| Crystal | Symmetry | Case | Functional | Result |
|---|---|---|---|---|
| CuIr4Ga3 | I4/mmm | (100) surface | ML-RPBE | adsorption energy of OH by RPBE 0.32 eV |
| (111) monoclinic Ca2O6SbTl surface | P21/c | - | ML-r2SCAN meta-GGA | adsorption energy of H by r2SCAN -1.74 eV |
| (001) orthorhombic AcGa2N3 surface | Immm | - | ML-RPBE | adsorption energy of OH by RPBE -0.19 eV |
| (112) tetragonal AlTeTi surface | P4/nmm | - | ML-r2SCAN meta-GGA | adsorption energy of F by r2SCAN -2.24 eV |
| (130) orthorhombic Cu8Si surface | Cmcm | - | ML-RPBE | adsorption energy of CH3 by RPBE 0.92 eV |
| (332) tetragonal Sn5Sr surface | P4/nbm | - | ML-RPBE | adsorption energy of H by RPBE 0.28 eV |
| (0001) rhombohedral Gd4Si12TaY6 surface | R3m | - | an ML model of the study of adsorption in HSE06 (starting from r2SCAN+rVV10's structures) | adsorption energy of H by HSE06 -0.73 eV |
| (01-12) trigonal Cr3MoRh2 surface | P-3m1 | - | an ML model of the study of adsorption in HSE06 (starting from r2SCAN's structures) | adsorption energy of H by HSE06 -0.94 eV |